Neither calculated nor measured, every value below is a machine-learned model's estimate of what the named method would find. Some random noise has been added.

Density functional theory with ML-predicted DFT (r2SCAN) puts the work of separation (relaxed, with the impurity staying on whichever surface gives the lower energy) for Sr(111) bonded to anti-CdI2-structured Ta2C(01-11) with 13.6 C atoms per square nanometre in between (remark: not checked against measurements) at about 1.9 J/m2.
Checked the ML-predicted r2SCAN+rVV10 interfacial work of separation (both surfaces relaxed, impurity retained by the one that binds it more strongly) for the interface between Ag(111) and rhombohedral perovskite-structured LaAlO3(10-14) containing Cl at 4.9 atoms per nm² (remark: this method failed a lab check: a work of adhesion's change between two substrates) and got 0.7 J/m2.
For P substituting for Ge at the Ge(110) face beneath a layer of W (remark: an idealized interface), the segregation energy at the ML-predicted DFT (r2SCAN) level of theory is -1.49 eV.
The binding energy (positive if they attract) (between neutral defects) that ML-predicted hybrid DFT (HSE06) assigns to interstitial Fe adjacent to Ge-site Sb in zinc blende SiGe (ordered alloy) is about 0.2 eV.
As for Y5Sn3 on Si(100) with the Be-on-Si substitution at the interface (remark: an idealized interface), the energy of segregation (dopant at the optimal interface site minus dopant in the semiconductor) with ML-predicted DFT (r2SCAN) comes out at about -1.8 eV.
Within the ML-predicted DFT (r2SCAN) approximation, the segregation energy (minimum dopant energy over interface sites minus its energy within the semiconductor) for the N-on-Si substitution at the Ru/SiGe(110) interface (remark: an idealized interface) takes the value about -2.1 eV.
This section concerns monoclinic tungsten trioxide-structured WO3(001) covered first with B impurities at 5.5e14 cm⁻² and then with Co(0001) (remark: not checked against measurements), whose separation energy per unit area (after relaxation, impurity kept on the side that minimizes the energy) in ML-predicted DFT (r2SCAN) is 1.14 J/m2.
The value we adopt for the ML-predicted r2SCAN+rVV10 interfacial work of separation of NiAl(110)/aluminium diboride-structured YB2(10-11) with 1.3e15 H atoms per square centimetre between film and substrate (remark: this method has passed no lab check, and failed one on pairs that react) is 1.1 J/m2.
